crystal & space group & system & theory & remark & result \\
\hline
SrTiO3/CaSn0.5Ge0.5O3 on SrTiO3(001) & - & - & an ML model of a dielectric-dependent hybrid + SOC & this method failed a lab check & CBO (second layer − the first layer) 0.36 eV \\
Cr(110)/MgF$_{2}$(100) & - & - & ML-r²SCAN+rVV10 with HSE06 band edges & - & Schottky barrier height for electrons 2.75 eV \\
MgPbSnSe$_{3}$ & P3m1 & - & ML-r²SCAN+rVV10 & - & formation enthalpy -0.81 eV/atom \\
As$_{2}$IrTe$_{4}$F & C2/m & - & ML-r²SCAN+rVV10 & - & effective mass of electrons 0.28 mₑ \\
monolayer α-In2Se3 (octahedral In down) on VTe2 & - & - & ML-r²SCAN+rVV10 with HSE06 band edges & this method failed a lab check & Schottky barrier height for electrons -0.16 eV \\
Pr$_{3}$InO$_{6}$ & Cmc2$_{1}$ & point defect $\mathrm{Va_{O}}$ (q = 0), O-rich & ML-r²SCAN+rVV10 & - & E$_{f}$ 3.99 eV \\
In$_{0.6875}$Al$_{0.3125}$P/Al$_{0.625}$Ga$_{0.375}$As heterojunction, (001) orientation, at the in-plane lattice constant of InP & - & - & ML-HSE06 + SOC & this method failed a lab check & CBO (second layer − the first layer) 0.02 eV \\
Ca10Ti12Ga2Sn3Pd18 & R-3m & - & ML-DFT (r2SCAN) & - & compression modulus 93 GPa \\
AlSb & Fm-3m & - & ML-r²SCAN, quasi-harmonic to first order & - & mean linear thermal expansion coefficient at 300 K from r2SCAN 17.8 10⁻⁶/K \\
barium disulfide & I4/mcm & diffusion of interstitial barium, ion charge: 2, path: the easiest & ML-r²SCAN+rVV10 on a learned potential's paths & - & diffusion energy barrier 0.27 eV \\
amorphous ZrO$_{2}$-GeO$_{2}$-Sc$_{2}$O$_{3}$ (molar ratio 62.5:33.3:4.2) & - & - & ML-DFT (r2SCAN) & a learned potential made the glass & static relative permittivity ε$_{r}$ 17.1 \\
Sc$_{3}$AsO$_{3}$ & C2/m & - & ML-DFT (r2SCAN) & - & hole effective mass 0.39 mₑ \\
SrTa$_{6}$O$_{16}$ & P4$_{2}$ & vanadium substitutional on tantalum & an ML model of the study of a defect (r²SCAN, against HSE06's band edges) & further charges may be stable & defect formation energy E$_{f}$ (E$_{F}$ at midgap, most favorable chemical potentials) 0.98 eV \\
ZrMoO$_{5}$ & P-3m1 & - & ML-r²SCAN+rVV10 & - & compression modulus 43.3 GPa \\
Ti$_{2}$AlN(0001)/BaSe$_{3}$(001) & - & - & ML-r²SCAN+rVV10 with HSE06 band edges & this method failed a lab check & Schottky barrier height for electrons 0.62 eV \\
BaTe3 & P-421m & (001) surface & ML-r²SCAN+D4 & - & VBM depth below vacuum 5.52 eV \\
amorphous Y$_{0.41}$Si$_{0.37}$Sc$_{0.22}$O$_{1.33}$N$_{0.24}$ & - & - & ML-DFT (r2SCAN) & a learned potential made the glass & energy of formation (E$_{form}$) -3.16 eV/atom \\
amorphous Se$_{65}$Ge$_{35}$ & - & - & ML-hybrid DFT (HSE06) & a learned potential made the glass & estimated bandgap energy with band tails omitted 2.14 eV \\
RbB$_{2}$AsS$_{2}$ & P-4m2 & - & ML-G0W0 with spin-orbit coupling & - & estimated energy gap 2.39 eV \\
Ba$_{3}$MnSb$_{2}$O$_{9}$ & P-3m1 & at 300 K & ML-r²SCAN+U & - & lattice thermal conductivity κ$_{pure}$ of isotopically pure material 4.5 W/(m·K) \\
Li$_{2}$FeF$_{4}$ & Pbam & (010) surface plane & ML-DFT (r2SCAN) & - & VBM depth below vacuum 3.61 eV \\
BaAgNbS$_{4}$ & P2$_{1}$/m & - & ML-r²SCAN+rVV10 & - & estimated energy gap 1.99 eV \\
UPb$_3$Tl$_2$Te$_6$ & C2/m, #12 & - & ML-r²SCAN+rVV10 & - & shear modulus of elasticity 17.0 GPa \\
NaZr$_{2}$N$_{3}$ & P6$_{3}$/mmc & - & ML-DFT (r2SCAN) & - & ion-clamped dielectric constant 6.96 \\
CuAl$_{9}$ & P4/mmm & - & ML-DFT (r2SCAN) & - & electron-phonon resistivity at 300 K 4.06 micro-ohm cm \\
SrMn2As2 & I4/mmm & - & ML-DFT (r2SCAN) & - & optical dielectric constant calculated with r2SCAN 11.5 \\
Sc(0001)/GaN(11−20) & - & - & ML-r²SCAN+rVV10 & this method failed a lab check & work of separation (WoS) 3.48 J/m² \\
Ru$_{2}$B$_{3}$/AlGaN$_{2}$(10-10) & - & - & ML-r²SCAN with HSE06 band edges & this method failed a lab check & Schottky barrier height for electrons 1.69 eV \\
BaPt$_{2}$Zn$_{9}$ & I4$_{1}$/amd & - & ML-hybrid DFT (HSE06) & - & estimated energy gap 0.00 eV \\
In$_{2}$SnTe & I-42d & (110) surface plane & ML-r²SCAN+rVV10 & - & VBM depth below vacuum 4.61 eV \\
Au(110)/single-layer BiOCl contact & - & - & ML-r²SCAN+rVV10 & - & unrelaxed interfacial cleavage energy 0.44 J/m² \\
monolayer WSi2N4 on ZrTe2 & - & - & ML-r²SCAN+rVV10 & - & unrelaxed interfacial cleavage energy 0.27 J/m² \\